At the ML-r2SCAN+U level, the (110) surface of CaO (Fm-3m) shows a surface energy per unit area of 1.5 J m-2.
At the ML-r2SCAN level, a (110)-oriented surface of orthorhombic K3AsP2 (Ibam, no. 72) shows a surface energy per unit area of 0.2 J m-2.
According to ML-r2SCAN+rVV10, a (100)-oriented surface of tetragonal Zn3O2Se (P42/mnm, no. 136) has a surface energy per unit area of 0.7 J m-2.
At the ML-r2SCAN level, a (20-23)-oriented surface of hexagonal HoZrRe3Os (P63mc, no. 186) shows a surface energy per unit area of 2.8 J m-2.
At the ML-r2SCAN+rVV10 level, a (001)-oriented surface of tetragonal CaFI (P4/nmm, no. 129) shows a surface energy per unit area of 0.1 J m-2.
According to ML-r2SCAN, a (001)-oriented surface of orthorhombic OsCdIn (Pmmm, no. 47) has a surface energy per unit area of 1.0 J m-2.
At the ML-r2SCAN level, a (104)-oriented surface of tetragonal Nb3Cu (P4/nmm, no. 129) shows a surface energy per unit area of 2.2 J m-2.
At the ML-PBEsol level, the (100) surface of Cr6PbSb (Pm-3) shows a surface energy per unit area of 1.7 J m-2.
At the ML-r2SCAN level, a (211)-oriented surface of cubic SrRuO3 (Pm-3m, no. 221) shows a surface energy per unit area of 1.4 J m-2.
According to ML-r2SCAN+rVV10, a (001)-oriented surface of orthorhombic Gd3Ga4 (Immm, no. 71) has a surface energy per unit area of 0.9 J m-2.
At the ML-r2SCAN level, a (100)-oriented surface of orthorhombic Ag2InSbO6 (Imma, no. 74) shows a surface energy per unit area of 1.0 J m-2.
At the ML-r2SCAN level, a (001)-oriented surface of orthorhombic La2SnTe (Cmcm, no. 63) shows a surface energy per unit area of 0.6 J m-2.